Machine-learning estimates for possibly hypothetical materials (not first-principles results):

Within ML-r2SCAN+rVV10, rhombohedral AlGaNP(11-20) [#160] is found to have an ionisation energy of 5.48 eV.